Estimates, from a fitted model

Columns: ML-estimated characteristic Debye temperature [K]; ML-estimated thermal conductivity [W m⁻¹ K⁻¹]; ML-estimated Young's modulus E [GPa]
MoPPt: 319 7.3 209
Ni₀.₀₄Sb₃Ir₀.₉₆ (Im3̄): 264 11 154
Ba₃Ge₂Te₆: 151 0.69 32.4
ZrVTaNbHf: 208 14 106
Ti3Cd4: 269 20 105
Cr₂RbO₂: 325 3.2 85
Rh₂Ag: 342 57 201
MgCsAs: 213 2.3 38.8
LaFeAsO0.97F0.03: 317 3.5 112
MgGeTe₂: 224 1.4 54
WVTi: 344 25 175
AlZrHf₂: 250 16 126
Sr2YWO6: 433 2.5 166
CuPtW (I4mm): 336 37 277
Ni₃V₄Sb₂O₁₈: 502 3.9 160
Rh₃Hf₇Se₈ (P6/mmm): 228 2.7 120
CaCr6Ge6: 453 3.1 174
InFeSe₂: 186 2.1 45.3
Ni₀.₉₈W₀.₀₂ (Fm3̄m): 458 100 221
Ru₂SrSb₂: 238 17 97
Cd₀.₃₂Zn₀.₆₈S: 291 5.1 73
Li₂TeSi₂: 314 4.1 54
Ga₂Na₂Sb₃: 194 1.4 32.8
GePIr₅: 273 10 258